{"formula": "LaRhIn intermetallic", "sg": "Pnma", "xc": "ML-DFT-r2SCAN", "plasma frequency [eV]": 3.20}
{"formula": "potassium metaaluminate (KAlO2)", "sg": "Pna2_1", "case": "temp. 300 K", "xc": "ML-DFT-r2SCAN", "isotopically pure lattice thermal conductivity [W/(m K)]": 2.55}
{"formula": "amorphous As31Sb32Se37", "xc": "an ML model of a learned potential", "density [g/cm³]": 5.12}
{"formula": "BaPtTe2", "sg": "P4/mbm", "xc": "ML-DFT-r2SCAN", "energy of formation [eV/atom]": -1.14}
{"formula": "P-6m2 MoP(0001) on P42/mnm SnO2(101)", "xc": "ML-r2SCAN+rVV10", "remark": "this method failed a lab check", "work of separation [J/m²]": 3.76}
{"formula": "ordered CdTe0.75Se0.25", "sg": "P-43m", "case": "C(Se), at the chemical potential limit most favorable to the defect", "xc": "ML-r2SCAN+rVV10 with HSE06 band edges", "remark": "further charges may be stable", "formation energy with Fermi level in mid gap [eV]": 4.50}
{"formula": "YCrN3", "sg": "R3c", "xc": "ML-DFT-r2SCAN", "electronic permittivity by r2SCAN": 14.0}
{"formula": "In0.3125Ga0.6875As0.75Sb0.25/GaAs1−xSbx (x = 0.8125) interface, coherently strained to (001)-oriented InP", "xc": "ML-HSE06 + spin-orbit coupling", "remark": "this method failed a lab check", "electron barrier from the first layer into the second [eV]": 0.55}
{"formula": "glassy GeTeSe (atomic ratio Ge:Te:Se = 40:41:19)", "xc": "ML-r2SCAN+rVV10", "remark": "a learned potential made the glass", "Young's modulus [GPa]": 23.5}
{"formula": "amorphous Ta93La7 oxide", "xc": "ML-r2SCAN with HSE06's shift", "remark": "a learned potential made the glass; this method failed a lab check", "predicted Tauc gap [eV]": 4.68}
{"formula": "1L-GeS/AuIn2(111)", "xc": "ML-r2SCAN+rVV10", "unrelaxed work of separation [J/m²]": 0.59}
{"formula": "AsKSe3Zn", "sg": "P2_1/m", "case": "(30-1) facet", "xc": "ML-r2SCAN+rVV10", "ionization energy [eV]": 4.73}